Estimated by a model fitted to DFT

formula	case	functional	remark	result
α-quartz SiO2	1NN complex of Te substituting for O with Cu at a site normally held by Si	ML-HSE06	shallow levels aren't counted	transition level above valence band (-1/-2) 5.5 eV
monoclinic ZrO2	Ca_Zr-Sb_Zr pair	surrogate HSE06	-	stabilization energy of the pair in Ca_Zr(0) + Sb_Zr(+1) → Ca_Zr–Sb_Zr(+1) 0.35 eV